ML-r2SCAN+rVV10 with HSE06 band edges predicts that R-3m MgCN2(01-12) on I-4 ZnAl2Te4(100) has a CBO (MgCN₂ relative to ZnAl₂Te₄) of 3.2 eV.
ML-r2SCAN shifted to the HSE06 gap gives ordered Ba₀.₅Ca₀.₅O (Pnma, no. 62) an ideal PCE at 0.5 μm absorber thickness (direct transitions only) of 0 %.
ML-r2SCAN+rVV10 predicts that indium-silicon-arsenic glass (13 at.% In, 19 at.% Si and 68 at.% As) (remark: a learned potential made the glass) has an average bond length d_avg of 2.52 Å.
ML-r2SCAN and r2SCAN+rVV10 predicts that Zn₂NiHgS₄ (P3̄m1, no. 164) has an ionic part of the relative permittivity of 5.
ML-r2SCAN+U shifted to the HSE06 gap gives K₃WF₈ (Cmc2₁, no. 36) a long-wavelength birefringence of 0.017.
ML-r²SCAN predicts that CuAuMg₂ (P2/m, no. 10) has a total density of states (TDOS) at EF of 0.28 per eV per atom.
ML-r2SCAN+rVV10 predicts that Cs₂S₂ (Immm, no. 71) has a constant-volume specific heat capacity at 298 K of 0.29 J/(g K).
ML-r²SCAN gives Ba₆Pt₂ON₆ (R3̄, no. 148) an elastic anisotropy (universal index) of 0.27.
ML-r2SCAN+rVV10 predicts that La₄SbSe₃ (I4/mmm, no. 139) has a Fermi-surface rms average of vF of 6.5 ×10⁵ m/s.
ML-r2SCAN+U predicts that MnSb₂O₄ (P4₁22, no. 91) has an energy by which FM order is favored over the best competing order of -16 meV per magnetic atom.
ML-r²SCAN predicts that ZnRuGe (P6̄2m, no. 189) has an interband contribution to ε2 at 3 eV of 13.
ML-r²SCAN predicts that Y4PtSeO2 (P2/m) has a stiffness coefficient c33 of 158 GPa.
ML-r²SCAN predicts that YPd7Ge2 (I4/mmm) has a spectral reflectance R(λ) at 633 nm of 54 %.
ML-r2SCAN + spin-orbit coupling gives Cs₂PbI₃Cl (Immm, no. 71) a spin-orbit-induced spin splitting in the conduction band of 0 meV.
ML-r2SCAN+U+rVV10 predicts that Li₂CoI₄ (I4̄2m, no. 121) has a DOS effective mass m*_DOS (holes) of 3.4 m₀.
ML-r²SCAN predicts that BaInF₅ (P2₁, no. 4) has a max. coupling kt² of 3.0 %.
ML-r²SCAN predicts that Ta2RhAu2 (Immm) has a transverse acoustic velocity of 1.9 km/s.
ML-r²SCAN predicts that AgCuBeSiS₄ (I4̄, no. 82) has a max. polar LO freq. of 581 cm-1.
ML-r²SCAN predicts that Zr₂Ge₃TaN₆ (C2/m, no. 12) has a density of 7.2 g/cm3.
ML-HSE predicts that C₁₀H₁₂Sr₂O₁₁S₂U (P1̄, no. 2) has an estimated band gap including spin-orbit coupling of 3.2 eV.
ML-r²SCAN gives Fr2LiAlH6 (Fm-3m) a DOS effective mass m*_DOS (holes) of 3.4 m₀.
ML-r²SCAN gives Cs3NaBr4 (Cmmm) a r2SCAN Eg w/o SOC of 4.7 eV.
ML-r²SCAN predicts that NiCr₃Ge (Pmma, no. 51) has an abs((N_↑ − N_↓)/(N_↑ + N_↓)) at EF of 1 %.
ML-r²SCAN predicts that Ag₂SrPdF₆ (P2₁/c, no. 14) has a band-gap shift per unit pressure of -38 meV/GPa.
ML-r2SCAN and HSE06 predicts that GaMoTaO6 (P42nm) has a stiffness coefficient c13 of 167 GPa.
ML-r²SCAN predicts that Zr2RhZn (Pbam) has a Debye temperature of 291 K.
ML-r2SCAN+rVV10 predicts that copper(100) on a Ca₂ZnN₂(001) substrate has a shortest interatomic distance across the interface of 2.1 Å.
ML-r2SCAN+rVV10 predicts that Ni4As3PS10 (P-3m1) has an estimated derivative of the band gap with respect to ln V of 2.9 eV.
ML-r²SCAN gives YV4 (I4/mmm) an interband contribution to ε2 at 2 eV of 23.
ML-r2SCAN+rVV10 predicts that zinc oxide (112̄0) on a lanthanum indate (100) substrate has an interface dipole of 0.6 eV.
ML-r²SCAN gives Th2AgAuPt2 (Pm) a max. plasma freq. of 3.5 eV.
ML-r²SCAN predicts that Sc4PtSeS2 (P2/m) (remark: probably metallic, and in good metals electrons carry most of the heat) has a minimum phonon thermal conductivity of 0.9 W/mK.